# Estimates from a network trained on simulations

Q: What does ML-r2SCAN+rVV10 give for Sb19Se5S76 glass (remark: a learned potential made the glass)?
A: The material density is 3.13 g/cm3.

Q: What does ML-r2SCAN+rVV10 give for Al0.56Si0.44O0.655N0.71 glass (remark: a learned potential made the glass)?
A: The material density is 3.01 g/cm3.